A fitted model's guesses for materials that may not exist (not first-principles results).

ML-r2SCAN gives CaCuIn₃ [Pnma, no. 62] a lowest plasmon energy of 12 eV. ML-r2SCAN+rVV10 gives C₄H₁₈Cl₆Sr₃Ta₂O₂S₂ [P1̄, no. 2] an elastic modulus c33 of 35 GPa. ML-HSE06 gives BiKO₁₂P₄ [C2/m, no. 12] an estimated band gap with SOC of 5.6 eV. ML-r2SCAN predicts that Sc2TiO5 [Cmc21] has an elastic modulus c66 of 56 GPa. ML-r2SCAN+U and PBEsol+U predicts that FeO₇Si₃ [P2₁, no. 4] has a maximum longitudinal piezoelectric voltage coefficient of 47 mV m/N. ML-r2SCAN and r2SCAN+rVV10 predicts that C12H11ClO [Cc] has a maximum polar LO phonon wavenumber of 3293 cm⁻¹. ML-r2SCAN predicts that Hf4MgZr3NO [R3m] has a ρ × λ (best axis) of 19 ×10⁻¹⁶ Ω m². ML-r2SCAN gives Cr₂GePSc [I4mm, no. 107] a magnetization of 0.01 T. ML-r2SCAN+U predicts that Ca₄Ga₂O₇ [Cmce, no. 64] (absolute temperature 300 K) has a median phonon group velocity (heat-carrying modes) of 3.2 km s⁻¹. ML-r2SCAN+SOC predicts that CsMgO₄V [Pnma, no. 62] has a r2SCAN E_g w/ SOC of 4.2 eV. ML-r2SCAN gives ScReSbO6 [P42nm] a maximum piezoelectric coupling k² for the thickness mode of 0.2 %. ML-r2SCAN+U and PBEsol+U predicts that N₉NbO₂₃Ti₃ [P2₁, no. 4] has a refractive index of 1.9. ML-r2SCAN gives Pt₂Re₂Tc₃ [P3m1, no. 156] a λ_dip (reflectance) of 547 nm. ML-r2SCAN with HSE06's shift gives W₁₈.₄Si₅.₉Ba₂.₈Al₁.₁O₇₁.₇ glass (remark: a learned potential made the glass; this method failed a lab check) a n at 633 nm of 1.78. ML-r2SCAN+rVV10 gives Cr₄S₈Y [R3̄m, no. 166] an elastic modulus c33 of 78 GPa. ML-r2SCAN predicts that RuTi₃ [Immm, no. 71] has a real dielectric function ε_1(633 nm) of 5.